amorphous Al0.9Y0.1O1.5 on Si by ML-r2SCAN with hybrid band edges (remark: a learned potential made the glass; this method failed a lab check) -> conduction-edge offset (insulator relative to the semiconductor) 1.59 eV
Cu₆BaSi₂ [#63] by ML-DFT-r2SCAN -> estimated VBM–CBM gap 0.00 eV
BiAgTe₂ [#166], neutral Ag vacancy, Ag-rich by ML-r2SCAN+rVV10 -> ΔEf 0.06 eV
HfMgS₃ [#62], Cl on the S site, in the growth that favours it most by ML-r2SCAN with HSE06 band edges (remark: further charges may be stable) -> formation energy (EF = Eg/2) -0.24 eV
β-Al₀.₇₅In₀.₅Ga₀.₇₅O₃–β-AlIn₀.₅Ga₀.₅O₃ heterointerface, strained to β-Ga₂O₃ (2̄01) by an ML model of a dielectric-dependent hybrid + spin-orbit coupling (remark: this method failed a lab check) -> barrier height for electrons going from the first layer to the second layer 0.10 eV
amorphous Sb75Ta25 oxide by ML-DFT-r2SCAN (remark: a learned potential made the glass) -> per-atom formation energy -2.01 eV atom⁻¹
amorphous Zn76In19Al5 oxide by ML-r2SCAN+rVV10 (remark: a learned potential made the glass) -> volumetric mass density 5.74 g/cm^3
MgS [#216], S self-interstitial by ML-DFT-HSE06 (remark: further charges may be stable) -> (+1/0) thermodynamic transition level above the valence band edge 0.70 eV
a-Al₂O₃ with a Cd overlayer by ML-DFT-r2SCAN (remark: a learned potential made the glass; this method failed a lab check) -> effective work function 3.81 eV
amorphous SiMgON (29.7 at.% Si, 6.5 at.% Mg, 59.3 at.% O and 4.5 at.% N) by ML-DFT-r2SCAN (remark: a learned potential made the glass) -> per-atom formation energy -2.75 eV atom⁻¹
Ru(112̄0) contact to ML phosphorene by ML-r2SCAN+rVV10 with HSE06 band edges (remark: this method failed a lab check) -> n-SBH 0.68 eV
HfNi₂Ga deposited on 6H-SiC(0001) by ML-r2SCAN with HSE06 band edges (remark: this method failed a lab check) -> n-SBH 0.80 eV
Rh₂MgSc₂ [#65], (061) facet by ML-DFT-PBEsol -> surface energy 1.43 J m-2
Nb₄BaO₁₁ [#182] by ML-DFT-r2SCAN -> effective mass (holes) 3.18 m0
NiNb₈Er₂Ge₇ [#193] by ML-DFT-r2SCAN (remark: without LO-TO splitting) -> maximum zone-center phonon frequency (no LO-TO splitting) 310 cm^-1
amorphous As-Se-Te-Ge (19 at.% Se, 14 at.% Te and 11 at.% Ge, balance As) by ML-r2SCAN+D3 (remark: a learned potential made the glass) -> per-atom formation energy 0.06 eV atom⁻¹